# Surrogate-model predictions for real and hypothetical materials

With ML-r2SCAN+rVV10, we obtain for cubic Ti(BH$_{4}$)$_{4}$ in P$\bar{4}$3m, cubic a bulk modulus of 9.2 GPa.

With ML-r2SCAN+rVV10, we obtain for cubic Tl$_{7}$Te$_{2}$ in Im$\bar{3}$m, cubic a bulk modulus of 30.2 GPa.